{"compound": "Na₄SnCo₂Se₆", "space_group": "C2, #5", "method": "ML-r2SCAN+rVV10", "estimated band gap [eV]": 1.10}
{"compound": "GaTeCl", "space_group": "Pnnm, #58", "method": "ML-optB86b-vdW", "estimated band gap [eV]": 2.05}
{"compound": "Ta2Fe5GaAl2", "space_group": "P4/mbm", "method": "ML-DFT (r2SCAN)", "estimated band gap [eV]": 0.00}
{"compound": "La₃RhC₄", "space_group": "C2/m, #12", "method": "ML-DFT (r2SCAN)", "estimated band gap [eV]": 0.00}
{"compound": "Tb₁₀Dy₅ZnSn₂S₁₂", "space_group": "I4̄3m, #217", "method": "ML-r2SCAN+rVV10", "remark": "4f levels left out", "estimated band gap [eV]": 0.00}
{"compound": "CuInHfSe₃", "space_group": "Cmcm, #63", "method": "ML-r2SCAN+rVV10", "estimated band gap [eV]": 0.57}
{"compound": "Mg₂Pd₅InGa₂", "space_group": "P4/mbm, #127", "method": "ML-DFT (r2SCAN)", "estimated band gap [eV]": 0.00}
{"compound": "LiSc4Pt3", "space_group": "P2/m", "method": "ML-DFT (r2SCAN)", "estimated band gap [eV]": 0.00}
{"compound": "GeAs2Pt6", "space_group": "P-3m1", "method": "ML-DFT (r2SCAN)", "estimated band gap [eV]": 0.00}
{"compound": "SrCdAl₃", "space_group": "I4mm, #107", "method": "ML-DFT (r2SCAN)", "estimated band gap [eV]": 0.00}
{"compound": "CaYIn₄", "space_group": "P1, #1", "method": "ML-DFT (r2SCAN)", "estimated band gap [eV]": 0.00}
{"compound": "ReBr₂Cl₂", "space_group": "C2/m, #12", "method": "ML-r2SCAN+rVV10", "estimated band gap [eV]": 1.18}